Values estimated by a neural network for possibly hypothetical materials:

rhombohedral Au2BiGe [R-3m]
functional: ML-r2SCAN
density of states at the Fermi energy: 0.423 per eV per atom

orthorhombic CrOsS5SbScZn [Fdd2], at a temperature of 300 K
functional: ML-r2SCAN
lattice thermal diffusivity (D_lat): 1.25 mm²/s